README: all listed values are machine-learned estimates of what the stated method would give and should not be cited as calculations or measurements. Some random noise has been added.

Our estimated r²SCAN estimate of the segregation energy (minimum dopant energy over interface sites minus its energy within the semiconductor) for substitutional aluminum at the interface of Si(110) with an overlayer of Au2Ga (remark: an idealized interface) is -1.32 eV.
Density functional theory with estimated r²SCAN puts the energy of segregation (dopant at the optimal interface site minus dopant in the semiconductor) for vanadium at an interstitial site at the buried interface of Re2P (relaxed from COD 9009204)-covered Si(001) (remark: an idealized interface) at -2.05 eV.
With the estimated r²SCAN functional, the segregation energy (negative when the best interface site is more stable than a site inside the semiconductor) for the N_Si substitutional defect placed at the a-Zn0.7Zr0.3O1.3-on-Si(001) interface (remark: an idealized interface; a learned potential made the glass) works out to -1.59 eV.
The segregation energy (minimum dopant energy over interface sites minus its energy within the semiconductor) that estimated r²SCAN assigns to substitutional nitrogen at the interface that Si(001) forms with RhGe (remark: an idealized interface) is -2.0 eV.
Property: interface segregation energy (referenced to the dopant inside the semiconductor, negative if the best interface site attracts it); system: the Ti2In5/SiGe(001) heterointerface hosting boron on the Si sublattice (remark: an idealized interface); estimated r²SCAN value: -0.66 eV.
Applied to the selenium-on-Si substitution at the plane of contact between Rh2Si (Co2Si type) and SiGe(001) (remark: an idealized interface), estimated r²SCAN gives the segregation energy (energy change on moving the dopant from inside the semiconductor to its most stable interface site) as -2.0 eV.
Estimated r²SCAN puts the interfacial segregation energy for magnesium occupying one Si site at the boundary between SiGe(110) and a film of Ru (remark: an idealized interface) at about -1.7 eV.
The estimated r²SCAN data give the minimum segregation energy (interface minus semiconductor interior, at the most favourable site) for one boron atom in place of a host Si atom at the plane of contact between Lu and Si(111) (remark: an idealized interface) as -0.9 eV.
Checked the estimated r²SCAN interface segregation energy (referenced to the dopant inside the semiconductor, negative if the best interface site attracts it) for interstitial hafnium at the buried interface of TiAl3-covered Ge(111) (remark: an idealized interface) and got -2.32 eV.
The estimated r²SCAN functional places the minimum segregation energy (interface minus semiconductor interior, at the most favourable site) for the Nb_i defect placed at the Nb3Rh-on-SiGe(110) interface (remark: an idealized interface) at about -3.18 eV.
The estimated r²SCAN number for the interface segregation energy (referenced to the dopant inside the semiconductor, negative if the best interface site attracts it) of interstitial manganese at the interface that SiGe(001) forms with LaSi2 (ThSi2 type) (remark: an idealized interface) is -1.3 eV.
In the estimated r²SCAN description of interstitial gold sitting between the ZrSi2 film and the Si(110) surface (remark: an idealized interface), the minimum segregation energy (interface minus semiconductor interior, at the most favourable site) is about -2.90 eV.
Checked the estimated r²SCAN minimum segregation energy (interface minus semiconductor interior, at the most favourable site) for one molybdenum atom in an interstitial position at the PtSi/Ge(111) interface (remark: an idealized interface) and got about -2.1 eV.
